Task: estimate the ML-r2SCAN+rVV10 with HSE06 band edges result for TeO2(110) on top of CuInSe2(101).
Answer: ΔE_v (TeO2 relative to CuInSe2) -1.6 eV

Q: What does ML-r2SCAN+rVV10 with HSE06 band edges give for P63mc GaN(11-20) on F-43m ZnS(100)?
A: The ΔE_v (GaN relative to ZnS) is 0.4 eV.

Q: What does ML-r2SCAN+rVV10 with HSE06 band edges give for BiScO3(010) on top of LiI(110)?
A: The ΔE_v (BiScO3 relative to LiI) is -1.2 eV.

Task: estimate the ML-r2SCAN+rVV10 with HSE06 band edges result for F-43m ScPtSb(110) on P42/mnm SnO2(100).
Answer: ΔE_v (ScPtSb relative to SnO2) 3.6 eV